Machine-learning estimates, not calculations

Migration of the Cu interstitial in 4H-silicon carbide (q=0) was studied in ML-predicted HSE06, where its migration barrier equals 1.16 eV.